Surrogate-model predictions

ScNi2(111)/Sb2Te2Se(0001) junction
functional: estimated r²SCAN+rVV10
remark: this method failed a lab check: work of separation
W_sep: 2.13 J m⁻²

Au(110)/YB4(110) junction
functional: estimated r²SCAN+rVV10
W_sep: 3.39 J m⁻²

NdCd(100)/LaRh2(111) junction
functional: estimated r²SCAN+rVV10
W_sep: 2.85 J m⁻²

Fd-3m HfMo2(111) on P-3m1 CaO2H2(0001)
functional: estimated r²SCAN+rVV10
remark: this method failed a lab check: work of separation
W_sep: 1.4 J m⁻²

TaO2(110)/Fe2B(001) junction
functional: estimated r²SCAN+rVV10
W_sep: 2.39 J m⁻²

scheelite-structured SrMoO4(112)–Ta(110) interface
functional: estimated r²SCAN+rVV10
remark: this method failed a lab check: a work of adhesion's change between two substrates
W_sep: 1.9 J m⁻²

YIr2(111)/HoHg(111) junction
functional: estimated r²SCAN+rVV10
W_sep: 3.95 J m⁻²

CsPbCl3(100)/Cu3TaSe4(100) junction
functional: estimated r²SCAN+rVV10
W_sep: 0.57 J m⁻²

Pm-3n W(111) on R-3m Pt2Te3(0001)
functional: estimated r²SCAN+rVV10
W_sep: 2.76 J m⁻²

BaF2(111)/SiC(110) [F-43m] junction
functional: estimated r²SCAN+rVV10
W_sep: 1.17 J m⁻²

ScPt(110)/In2Si2O7(110) junction
functional: estimated r²SCAN+rVV10
remark: this method failed a lab check: work of separation
W_sep: 2.43 J m⁻²

Co2FeAl(100)/AlP(110) junction
functional: estimated r²SCAN+rVV10
remark: this method failed a lab check: work of separation
W_sep: 3.01 J m⁻²

FeNi3(111)/TiSi2(010) [Cmcm] junction
functional: estimated r²SCAN+rVV10
W_sep: 4.37 J m⁻²

Sm(0001)/Cu3Sn(100) junction
functional: estimated r²SCAN+rVV10
W_sep: 2.58 J m⁻²

NbSi2(10-11)/RhF3(01-12) junction
functional: estimated r²SCAN+rVV10
remark: this method failed a lab check: work of separation
W_sep: 2.67 J m⁻²

MnSb(10-10)/NbIr(110) junction
functional: estimated r²SCAN+rVV10
W_sep: 2.94 J m⁻²

I4/mcm W2B(001) on P63/mmc Pt2Si3(10-10)
functional: estimated r²SCAN+rVV10
W_sep: 4.08 J m⁻²

hexagonal Si3N4(0001)/GaSe(0001) [P63/mmc] junction
functional: estimated r²SCAN+rVV10
W_sep: 0.47 J m⁻²

WB(001)/CoGa3(001) junction
functional: estimated r²SCAN+rVV10
W_sep: 3.45 J m⁻²

litharge-structured PbO(001)–Pb(001) interface
functional: estimated r²SCAN+rVV10
remark: this method failed a lab check: a work of adhesion's change between two substrates
W_sep: 0.37 J m⁻²

MoSi2(110)/Ti3AlC2(0001) junction
functional: estimated r²SCAN+rVV10
W_sep: 4.69 J m⁻²

bcc W(110)/Lu2Si2O7(010) junction
functional: estimated r²SCAN+rVV10
remark: this method failed a lab check: work of separation
W_sep: 1.33 J m⁻²

Ir2P(110)/La2O2Se(0001) junction
functional: estimated r²SCAN+rVV10
remark: this method failed a lab check: work of separation
W_sep: 1.12 J m⁻²

ScSb(100)/ScAl3(111) junction
functional: estimated r²SCAN+rVV10
W_sep: 1.49 J m⁻²